Estimates, from a fitted model

Columns: ML-estimated C_11 [GPa]; ML-estimated volume per atom [Å³/atom]; ML-estimated incompressibility [GPa]; ML-estimated formation enthalpy [eV/atom]
LaGa₀.₅Co₀.₅O₃: 273 11.56 175 -2.83
Lu₃AlPt₃: 191 19.65 131 -1.21
Mg₃Al₂Ge₃O₁₂: 273 9.87 161 -2.75
CsNdS₆W₂: 80 24.4 39.2 -1.30
Cs₀.₇₅Rb₀.₂₅O₁.₈₇: 29.1 23.8 18.9 -0.99
EuTi₀.₉₇Nb₀.₀₃O₃: 323 11.98 186 -3.46
KHgI₂: 21.6 39.6 13.4 -0.97
AlCrO₃: 444 9.02 238 -2.91